Ge$_7$Si$_{25}$ in #1, mercury incorporated on the germanium sublattice by ML-DFT-HSE06 (remark: further charges may be stable) -> (+/0) donor level above the valence band 0.01 eV